Surrogate-model predictions

4H-SiC, P_C-S_Si complex by ML-HSE06 (remark: shallow levels aren't counted) -> E(+1/0) − E_VBM 3.05 eV